Formula; Space group; Method; Predicted bandgap [eV]
Bi2SSeI2; Pm; ML-HSE06; 2.0